Surrogate-model predictions for known or invented materials.

- intermetallic MnMgZn (P6₃/mmc): ML-DFT-r2SCAN width of hyperbolic range 0.000 eV
- zirconium ruthenium carbide Zr₄RuC₂ (Cmcm): ML-DFT-r2SCAN width of hyperbolic range 0.000 eV
- intermetallic Y₄ZrBi₅ (Immm): ML-r2SCAN+rVV10 width of hyperbolic range 0.000 eV
- Y2AgTi (Amm2): ML-DFT-r2SCAN width of hyperbolic range 0.000 eV
- Sc₄TiMnFe₂Co (R3m): ML-DFT-r2SCAN width of hyperbolic range 0.000 eV
- Y₈Sc₃Al₃Zn₈In₆ (P1): ML-DFT-r2SCAN width of hyperbolic range 0.000 eV
- Zr₃Si₅Ni₅Au₂ (Pmmn): ML-DFT-r2SCAN width of hyperbolic range 0.000 eV
- intermetallic In₂RhSn₄ (Imma): ML-DFT-r2SCAN width of hyperbolic range 0.000 eV
- silver antimonide Ag₃Sb (Pmmn): ML-DFT-r2SCAN width of hyperbolic range 0.000 eV
- RuOCl (P21/c): ML-DFT-r2SCAN width of hyperbolic range 0.073 eV
- Tc2BeB2 (Cmmm): ML-DFT-r2SCAN width of hyperbolic range 0.007 eV
- Mn2Rh3Al (Cmmm): ML-DFT-r2SCAN width of hyperbolic range 0.000 eV
- intermetallic LaCu₅In₇ (Imm2): ML-DFT-r2SCAN width of hyperbolic range 0.000 eV
- intermetallic HfNiIrZn (C2/m): ML-DFT-r2SCAN width of hyperbolic range 0.000 eV
- Zr3PtN (Cmcm): ML-DFT-r2SCAN width of hyperbolic range 0.000 eV
- GePtCu₂ (R3m): ML-DFT-r2SCAN width of hyperbolic range 0.000 eV